# A fitted model's guesses for known or invented materials (not first-principles results)

ML-r2SCAN+rVV10 gives non-crystalline Si15.6Zr12.5Y11O37.1N23.7 (remark: a learned potential made the glass) a Young's modulus of 127 GPa.